Li8Ta2O9 [P-1], Pr on Li's site; ML-r2SCAN with HSE06 band edges (remark: further charges may be stable; 4f levels left out); transition level above valence band (+1/0): 5.0 eV